Machine-learning estimates, not calculations

{"formula": "cubic NaF(100) grown on tetragonal Ba2HfS4(001)", "xc": "surrogate r2SCAN+rVV10", "work of separation (WoS) [J m-2]": 0.41}
{"formula": "cubic GaAs(110) grown on tetragonal AgLaOS(001)", "xc": "surrogate r2SCAN+rVV10", "work of separation (WoS) [J m-2]": 0.87}
{"formula": "hexagonal Ru(10-11) grown on rhombohedral LiPb(01-12)", "xc": "surrogate r2SCAN+rVV10", "work of separation (WoS) [J m-2]": 2.77}
{"formula": "fcc Pt(100) grown on cubic Mg2Sn(110)", "xc": "surrogate r2SCAN+rVV10", "remark": "this method failed a lab check: work of separation", "work of separation (WoS) [J m-2]": 3.72}
{"formula": "cubic YH2(111) grown on hexagonal WSe2(0001)", "xc": "surrogate r2SCAN+rVV10", "remark": "this method failed a lab check: work of separation", "work of separation (WoS) [J m-2]": 0.62}
{"formula": "triclinic Bi4O7(010) grown on orthorhombic Rb2Se3(110)", "xc": "surrogate r2SCAN+rVV10", "work of separation (WoS) [J m-2]": 0.66}
{"formula": "fcc Th(100) grown on CsCl-type YbPd(111)", "xc": "surrogate r2SCAN+rVV10", "work of separation (WoS) [J m-2]": 2.98}
{"formula": "P63/mmc Ti2GaN(10-10) on P63/mmc AuSn(10-11)", "xc": "surrogate r2SCAN+rVV10", "work of separation (WoS) [J m-2]": 1.68}
{"formula": "fluorite-type NiSi2(110) grown on cubic InAs(110)", "xc": "surrogate r2SCAN+rVV10", "remark": "this method failed a lab check: work of separation", "work of separation (WoS) [J m-2]": 0.95}
{"formula": "fcc Al(100) grown on tetragonal ZrAl3(001)", "xc": "surrogate r2SCAN+rVV10", "work of separation (WoS) [J m-2]": 2.9}
{"formula": "P63/mmc Be(0001) on Fd-3m PrPt2(100)", "xc": "surrogate r2SCAN+rVV10", "work of separation (WoS) [J m-2]": 3.21}
{"formula": "rhombohedral LiRhO2(0001) grown on loellingite FeAs2(001)", "xc": "surrogate r2SCAN+rVV10", "work of separation (WoS) [J m-2]": 1.12}
{"formula": "tetragonal WSi2(101) grown on tetragonal CuGaSe2(101)", "xc": "surrogate r2SCAN+rVV10", "remark": "this method failed a lab check: work of separation", "work of separation (WoS) [J m-2]": 1.34}
{"formula": "P63/mmc NiSb(10-10) on Pm-3n Nb3Ge(100)", "xc": "surrogate r2SCAN+rVV10", "work of separation (WoS) [J m-2]": 2.96}
{"formula": "tetragonal InBi(102) grown on chalcopyrite AgGaTe2(110)", "xc": "surrogate r2SCAN+rVV10", "remark": "this method failed a lab check: work of separation", "work of separation (WoS) [J m-2]": 0.43}
{"formula": "hexagonal Dy(10-10) grown on tetragonal Hf5Te4(110)", "xc": "surrogate r2SCAN+rVV10", "work of separation (WoS) [J m-2]": 1.69}